Estimates from a network trained on simulations for real and hypothetical materials (not first-principles results)

ordered HfAl1.25In3.75Co (No. 3); ML-r²SCAN; estimated E_g: 0.00 eV